Estimated by a model fitted to DFT

cubic lithium selenide (111) with a tetragonal CoPt (101) overlayer
functional: surrogate r²SCAN+rVV10
remark: this method failed a lab check: work of separation
work of separation: 0.8 J/m²

I4/mmm Pt2Si(101) on Fm-3m Co2FeAl(110)
functional: surrogate r²SCAN+rVV10
work of separation: 3.2 J/m²

cubic calcium (111) with a hexagonal Ti₂InN (0001) overlayer
functional: surrogate r²SCAN+rVV10
work of separation: 2.4 J/m²

cubic lithium chloride (100) with a cubic lanthanum antimonide (100) overlayer
functional: surrogate r²SCAN+rVV10
remark: this method failed a lab check: work of separation
work of separation: 0.3 J/m²